Approximate values: calculated results with some random noise added.

Property: ΔE_seg per defect; system: the W Σ17(530) GB with F_i (site 1) + S_i (site 3) + V_W (vacancy at the tight site); approximate r2SCAN (VASP, on a learned potential's structure, mesh ang: 32) value: -2.86 eV.
When the Si_Y-N_O associate in cubic Y2O3 is treated with approximate DFT-HSE06, the association energy (neutral defects, > 0 is attractive) is 3.8 eV.
For the association energy (EF at the CBM, > 0 is attractive) for the Mg_Al-F_O associate in rhombohedral LaAlO3, the approximate DFT-HSE06 value is 0.23 eV.
The E_seg relative to the bulk obtained with approximate r2SCAN (VASP, relaxed) for the As-for-Si substitution in layer 2 of a-Ti0.50(Si,Ge)0.50/Si0.5Ge0.5 interface sample 3 (site 2, NN: 2 Ge + 2 Si) is about -0.96 eV.
Next is the Vac_Mg-F_O associate in MgO, where approximate DFT-r2SCAN puts the donor level (0/+1) above Ev at -0.61 eV.
The approximate DFT-r2SCAN functional places the metastable triple acceptor level (−3/−2) above Ev for the Ge_Zr-C_O associate in monoclinic ZrO2 (#14) at 4.40 eV.
If you need the conduction band offset (Ti0.8Nd0.2O1.9 minus GaP) for amorphous Ti0.8Nd0.2O1.9 on GaP (remark: a learned potential made the glass; this method failed its lab check; 4f levels left out), approximate r2SCAN with hybrid band edges gives about 0.46 eV.
For Ag migration by the vacancy mechanism in Au (Fm-3m, fcc, on Au's site, paired with a vacancy of Au), the highest transition state energy for dopant hopping expected from approximate DFT-r2SCAN is 0.76 eV.
Density functional theory with approximate DFT-HSE06 puts the association energy (neutral defects, > 0 is attractive) for the Hf_Si-As_Si associate in α-quartz SiO2 at about -0.04 eV.
Method: approximate DFT-HSE06; property: migration barrier within the (0 0 1) plane; structure: W migration by the interstitial mechanism in SnO2 (P42/mnm, rutile, charge +3, unpaired electrons: 1) (remark: r2SCAN's barrier changed by +0.36 eV from the smaller supercell to the larger, so it may not be converged in the cell's size; In r2SCAN, at the lowest form, a mostly filled level lies 0.40 eV above the host's conduction edge, so with that method's gap the defect may not hold this charge there); value: 1.54 eV.
